Approximate values: calculated results with some random noise added.

Within approximate DFT-HSE06, the [0 1 0] migration barrier for Zr migration by the interstitial mechanism in YF3 (Pnma, orthorhombic, charge +2, unpaired electrons: 2) (remark: If the spin changes on the way, to 0 unpaired electrons, the barrier in r2SCAN could be as low as 1.15 eV, or lower if opposite spins part; If the spin changes on the way, to 0 unpaired electrons, the barrier in HSE06 could be as low as 1.09 eV, or lower if opposite spins part) comes to about 1.63 eV.
The (+/0) donor level above the valence band obtained with approximate DFT-r2SCAN for the antimony-carbon pair (Sb_Si–C_Si) in diamond cubic Si is 1.10 eV.
For the ΔEm for 3D migration for Be migration by the interstitial mechanism in SiGe (F-43m, ordered zinc-blende, charge +2), the approximate DFT-HSE06 value is 0.1 eV.
Method: approximate DFT-HSE06; property: pairing energy (energy released on pairing) for neutral pair from neutral constituents; structure: the vacancy-vacancy pair (V_C–V_C) in C (Fd-3m, #227); value: 3.3 eV.
Result for the vacancy-silicon pair (V_Hf–Si_Hf) in monoclinic HfO2 (remark: Si_Hf–v_Hf can rearrange into a lower defect), approximate DFT-HSE06 level, metastable (2−/3−) triple acceptor level above the valence band: about 1.38 eV.
In this work, the upper bound on the 3D migration barrier for Na migration by the interstitial mechanism in HfO2 (P21/c, monoclinic, charge +1) at the approximate DFT-r2SCAN level is about 3.04 eV.
Here the conduction band offset of InN with respect to Rb2TeCl6 for P63mc InN(0001)A on Fm-3m Rb2TeCl6(111) is given by approximate r2SCAN+rVV10 with HSE06 band edges as about -2.5 eV.
Approximate DFT-HSE06 predicts the pairing energy (energy released on pairing) for Si_Hf (q = 0) + H_i (q = +1) -> (Si_Hf–H_i) (q = +1) for Si on Hf's site next to interstitial H in HfO2 (Pca21) to be 0.7 eV.
The entry for the SrHfO3/LaScO3 heterojunction (substrate: SrHfO3(001)) records the approximate dielectric-dependent hybrid + SOC valence band offset of SrHfO3 with respect to LaScO3 as -0.6 eV.
Entry for diffusion of the Se_S-V_S complex in zinc-blende ZnS (q=+2): approximate DFT-HSE06 ΔEm for 3D migration = 1.74 eV.
Property: conduction band offset of BiOF with respect to SrS; system: P4/nmm BiOF(001) on Fm-3m SrS(100); approximate r2SCAN+rVV10 with HSE06 band edges value: about -1.71 eV.
Density functional theory with approximate DFT-r2SCAN puts the metastable (2+/+) double donor level above the valence band for the hydrogen-lanthanum pair (H_i–La_Ca) in fluorite CaF2 (remark: La_Ca–H_i(+2) is lower with its parts further apart) at about 3.4 eV.
The approximate DFT-r2SCAN data give the [0 0 1] migration barrier for interstitial hafnium diffusion in rutile GeO2 (q=+4) (remark: In r2SCAN a form with the displaced host atom further from the guest, or the host further rearranged, lies up to 0.7 eV below the lowest compact form) as 2.1 eV.
[approximate DFT-r2SCAN] The strongest segregation energy for S dissolved in Co at 700 K is -1.7 eV.
Here the (−/2−) double acceptor level above the valence band for the carbon-carbon pair (C_S–C_S) in 2H-WS2 (P6_3/mmc, #194) is given by approximate DFT-HSE06 as 0.91 eV.
The table lists the approximate DFT-HSE06 metastable (−/2−) double acceptor level below the conduction band for germanium incorporated on the silicon sublattice (Ge_Si) in β-Si3N4 as 1.9 eV.
If you need the interface segregation energy with respect to a bulk-like site in Si0.75Ge0.25 for Cu as an interstitial at the interface of Si on Si0.75Ge0.25(001) (1.66×10¹⁴ per cm²) (remark: the alloy is an ordered stand-in), approximate DFT-HSE06 gives -0.07 eV.
